* MoAl2O6 (001) surface in C2, No. 5: ML-DFT-r2SCAN ionization energy 8.28 eV
* Na2GaAgIr2O6 (011) surface in P21/c, No. 14: ML-DFT-r2SCAN ionization energy 3.84 eV
* Si2TeO6 (110) surface in P42/mnm, No. 136: ML-r²SCAN+U ionization energy 6.81 eV
* Gd2VO2Te2 (01-12) surface in R-3m, No. 166: ML-DFT-r2SCAN ionization energy 3.92 eV